Machine-learning estimates for possibly hypothetical materials

formula  theory  remark  electron barrier [eV]
monolayer antimonene on Co(10-10)  ML-r²SCAN+rVV10 with HSE06 band edges  this method failed a lab check  0.9
monolayer ZrNCl on Cd(0001)  ML-r²SCAN+rVV10 with HSE06 band edges  this method failed a lab check  0.1
Bi(01-12) contact to 1L WS2  ML-r²SCAN+rVV10 with HSE06 band edges  this method failed a lab check  0.5
monolayer ZrS3 on Mo(100)  ML-r²SCAN+rVV10 with HSE06 band edges  this method failed a lab check  0.0
PdTe2 contact to 1L ZrSe3  ML-r²SCAN+rVV10 with HSE06 band edges  this method failed a lab check  0.4
HfN(100) contact to 1L WSSe (S side down)  ML-r²SCAN+rVV10 with HSE06 band edges  this method failed a lab check  0.4
NiSi2(110) contact to 1L BiOI  ML-r²SCAN+rVV10 with HSE06 band edges  this method failed a lab check  -0.2
monolayer GaTe on Ir(111)  ML-r²SCAN+rVV10 with HSE06 band edges  this method failed a lab check  0.8
MoSi2(110) contact to 1L SnO  ML-r²SCAN+rVV10 with HSE06 band edges  this method failed a lab check  1.6
Bi(01-12) contact to 1L SnS2  ML-r²SCAN+rVV10 with HSE06 band edges  this method failed a lab check  0.2
monolayer h-BN on Mo(111)  ML-r²SCAN+rVV10 with HSE06 band edges  this method failed a lab check  1.9
RhTe2 contact to 1L GeS  ML-r²SCAN+rVV10 with HSE06 band edges  this method failed a lab check  1.7
Al(111) contact to 1L PtSe2  ML-r²SCAN+rVV10 with HSE06 band edges  this method failed a lab check  0.8
VTe2 contact to 1L GaSe  ML-r²SCAN+rVV10 with HSE06 band edges  this method failed a lab check  1.4
monolayer BiOBr on Sn(101)  ML-r²SCAN+rVV10 with HSE06 band edges  this method failed a lab check  -0.4
Mg(0001) contact to 1L GaTe  ML-r²SCAN+rVV10 with HSE06 band edges  this method failed a lab check  0.4